| formula | symmetry | case | functional | result |
|---|---|---|---|---|
| amorphous Ge–Si–As–Se (21 at.% Ge, 41 at.% Si, 8 at.% As and 30 at.% Se) | - | - | an ML model of a learned potential | density ρ 3.9 g/cc |
| Mo(110)/M′-fergusonite-type YTaO4(−111) interface | - | - | ML-r2SCAN+rVV10 with HSE06 band edges | Schottky barrier to the conduction band 1.6 eV |
| In4Po | P42/nmc | - | ML-r2SCAN | E_form 0.0 eV atom⁻¹ |
| CuCdAlS3 | Cm | (010) surface | ML-r2SCAN+rVV10 | ionization energy 5.4 eV |